A fitted model's guesses for known or invented materials

CoFe$_7$Y$_{14}$Dy$_2$Ge$_{32}$ in Pm, no. 6 by ML-r²SCAN (remark: 4f levels left out) -> estimated band-gap energy 0.00 eV
HfO$_2$ with a crystalline Ta$_3$MoC$_4$ overlayer by ML-r²SCAN (remark: a learned potential made the glass; this method failed a lab check) -> effective gate work function φ$_m$,eff 4.05 eV
Y2IrAlH12 in R3m by ML-HSE -> estimated band-gap energy 3.46 eV
MgHf$_2$N in Cmcm, no. 63, (150) face by ML-r²SCAN -> work function 3.63 eV
Li$_2$GaPt$_9$ in P4/mmm, no. 123 by ML-r²SCAN -> intraband plasma frequency 5.28 eV
interface of PbTiO3 with BiAl0.25Sc0.75O3 grown on SrTiO3(001) by an ML model of a dielectric-dependent hybrid + spin-orbit coupling (remark: this method failed a lab check) -> valence band offset of PbTiO$_3$ with respect to BiAl$_{0.25}$Sc$_{0.75}$O$_3$ 0.17 eV
bilayer HfNBr by ML-r2SCAN+rVV10 (remark: this method failed a lab check) -> work of separation 0.254 J/m2
melt-quenched amorphous Ge$_{0.46}$La$_{0.4}$Al$_{0.14}$O$_{1.113}$N$_{0.412}$ by ML-HSE (remark: a learned potential made the glass) -> estimated E$_{gap}$ (incl. tail states) 3.93 eV
Ga7GeSb10I3 in P-4 by ML-r²SCAN -> static k value 16.1
BaCaAl2Ga2O8 in Cmc21, orthorhombic by ML-r²SCAN -> estimated band-gap energy 4.42 eV
amorphous Hf53Y28Si19 oxynitride with 20% N by ML-r2SCAN+rVV10 (remark: a learned potential made the glass) -> density 7.20 g/cm^3
melt-quenched amorphous La$_{0.46}$Si$_{0.46}$Hf$_{0.08}$O$_{0.922}$N$_{0.565}$ by ML-r2SCAN with HSE06's shift (remark: a learned potential made the glass; this method failed a lab check) -> estimated Tauc gap 4.01 eV